Task: estimate the ML-r2SCAN+rVV10 result for cubic ZnS (110)/orthorhombic Ag2BaSnSe4 (100) (remark: this method failed a lab check).
Answer: work of separation W_sep 0.34 J/m2

Q: What does ML-r2SCAN+rVV10 give for orthorhombic SrSn (010)/cubic Fe (110) (remark: this method failed a lab check)?
A: The work of separation W_sep is 1.68 J/m2.

Task: estimate the ML-r2SCAN+rVV10 result for cubic Sc2O3 (100)/tetragonal TiAl3 (112), fit 4 (remark: this method failed a lab check).
Answer: work of separation W_sep 1.50 J/m2

Q: What does ML-r2SCAN+rVV10 give for tetragonal Sn (101)/cubic LaPb3 (110) (remark: this method failed a lab check)?
A: The work of separation W_sep is 1.29 J/m2.

Q: What does ML-r2SCAN+rVV10 give for cubic SrTe (100)/tetragonal CuInS2 (101) (remark: this method failed a lab check)?
A: The work of separation W_sep is 0.50 J/m2.

Q: What does ML-r2SCAN+rVV10 give for Pbcn Mo2C(010) on P63/mmc Hf3Al3C5(0001), fit 2 (remark: this method failed a lab check)?
A: The work of separation W_sep is 3.89 J/m2.

Task: estimate the ML-r2SCAN+rVV10 result for tetragonal Dy2O2Te (101)/monoclinic Te2O5 (100), fit 2 (remark: this method failed a lab check).
Answer: work of separation W_sep 1.60 J/m2

Task: estimate the ML-r2SCAN+rVV10 result for hexagonal NbB2 (10-11)/trigonal CaMg2As2 (0001), fit 2 (remark: this method failed a lab check).
Answer: work of separation W_sep 1.15 J/m2

Q: What does ML-r2SCAN+rVV10 give for orthorhombic CoGe2 (110)/cubic LaSn3 (110) (remark: this method failed a lab check)?
A: The work of separation W_sep is 2.07 J/m2.

Q: What does ML-r2SCAN+rVV10 give for cubic NaCl (100)/hexagonal LaSeF (0001) (remark: this method failed a lab check)?
A: The work of separation W_sep is 0.55 J/m2.

Q: What does ML-r2SCAN+rVV10 give for trigonal SnS2 (0001)/cubic CdSe (111)A (remark: this method failed a lab check)?
A: The work of separation W_sep is 0.28 J/m2.

Task: estimate the ML-r2SCAN+rVV10 result for monoclinic Ta2Se3 (10-1)/tetragonal InGaSb2 (100) [zincblende (110)] (remark: this method failed a lab check).
Answer: work of separation W_sep 0.30 J/m2